Rough figures, taken from calculations and perturbed at random

crystal, space group, case, method, remark, result
monoclinic HfO2, P21/c, Ta_Hf substitutional defect paired with Ca substituting for Hf at nearest-neighbour distance, approximate HSE06, the host may rearrange around Ca_Hf(0), binding energy for all-neutral constituents 3.76 eV
"In0.5Ga0.5As, with In and Ga in alternate (001) planes (the real alloy is mostly random)", -, Ni interstitial in the 0 charge state, approximate r2SCAN, -, energy barrier for diffusion (excluding formation) (in all three dimensions) 0.12 eV
InGaZnO4, P2/m, "Hf_In substitutional defect directly beside the Ga vacancy, an ordered alloy", approximate HSE06, Hf_In–v_Ga can rearrange into a lower defect; the host may rearrange around v_Ga(0); v_Ga can rearrange into a lower defect, binding energy for all-neutral constituents 1.66 eV
zinc-blende SiC, -, single B atom replacing C paired with the B-on-C substitution at nearest-neighbour distance, approximate HSE06, -, binding energy of the complex formed via B_C(-1) + B_C(-1) → B_C–B_C(-2) -0.67 eV